# Machine-learning estimates for real and hypothetical materials (not calculations)

Compound & Theory & Result \\
\hline
Ba4Sb2O(001) on Ag2SiS3(001) & ML-r2SCAN+rVV10 with HSE06 band edges & conduction-band edge of Ba4Sb2O above that of Ag2SiS3 0.23 eV \\
ZnF2(100) on MgWO4(110) & ML-r2SCAN+rVV10 with HSE06 band edges & conduction-band edge of ZnF2 above that of MgWO4 0.07 eV \\
KCl(100) on Bi2Al4O9(100) & ML-r2SCAN+rVV10 with HSE06 band edges & conduction-band edge of KCl above that of Bi2Al4O9 1.24 eV \\
CaTiO3(001) on zinc-blende BN(110) & ML-r2SCAN+rVV10 with HSE06 band edges & conduction-band edge of CaTiO3 above that of BN -3.68 eV \\
Na2PtO2(010) on ThOS(001) & ML-r2SCAN+rVV10 with HSE06 band edges & conduction-band edge of Na2PtO2 above that of ThOS 2.43 eV \\
hexagonal GaN(10-10) on Sr4P2O(001) & ML-r2SCAN+rVV10 with HSE06 band edges & conduction-band edge of GaN above that of Sr4P2O 0.05 eV \\
ε-GaSe(0001) on Mg3NF3(100) & ML-r2SCAN+rVV10 with HSE06 band edges & conduction-band edge of GaSe above that of Mg3NF3 -3.24 eV \\
rhombohedral MoS2(0001) on Sb2S3(100) & ML-r2SCAN+rVV10 with HSE06 band edges & conduction-band edge of MoS2 above that of Sb2S3 -0.26 eV \\